Properties predicted by machine learning for materials that may not exist (not first-principles results):

With ML-r²SCAN+rVV10 with HSE06 band edges, we obtain for I4/mmm In(101) on Immm LiC(101) (remark: this method failed a lab check) a Schottky barrier to the conduction band of 1.1 eV.
With ML-r²SCAN+rVV10 with HSE06 band edges, we obtain for a V3Sb(110) contact on NbRuSb(110) (remark: this method failed a lab check) a Schottky barrier to the conduction band of 0.4 eV.
Calculations on a ThP(100) contact on SrMoO4(001) with ML-r²SCAN+rVV10 with HSE06 band edges (remark: this method failed a lab check) yield a Schottky barrier to the conduction band of 0.5 eV.
Calculations on a TaIr3(110) contact on SrTa4O11(11-20) with ML-r²SCAN+rVV10 with HSE06 band edges (remark: this method failed a lab check) yield a Schottky barrier to the conduction band of 1.3 eV.